Predictions of a model fitted to DFT for known or invented materials (not first-principles results)

When ordered LaFe2Si0.4Ge0.6P (P2/m) is calculated with ML-r²SCAN, the figure of merit ρλ along the optimal transport axis is 31.3 ×10⁻¹⁶ Ω m². We ran ML-r²SCAN on Sc5Sn3Cu2Al15 (I4mm) and found that its figure of merit ρλ along the optimal transport axis is 17.7 ×10⁻¹⁶ Ω m².